Estimates, from a fitted model

compound | ML-estimated bulk modulus B [GPa]
Fe2.84Cr0.0784Ir0.0016O4: 194
Mo5InB2: 240
Fe0.77Br0.23: 62
Nd6IrS12: 87
Ca0.8Sr0.2TiGeO5: 112
Zn0.95Mn0.05Se: 64
ClFe2: 49.7
BaNi2S3: 50
S3C: 12.6
Ni5Pd3: 182
Hf3SiGe2C2: 158
Eu2Mn2O7: 205
Mg3Cu3O8 (Fd-3m): 148
ordered Al0.5In1.5CdTe4: 29.1
NdSi8AuS2: 94
Fe2.925Ca0.081Mg0.069Al1.9Si2.94Ge0.06O12: 178
Rh4Fe: 238
DyRh4P12 (Im-3): 168
Pd2Mo3As: 245
As4GdP12Pr2Sn4: 57
Fe0.1Co0.9P: 188
PdGe5: 95
CeRu3V21Pd3: 188
Ba2DyNb0.85Ta0.15Ce0.018O6.04: 147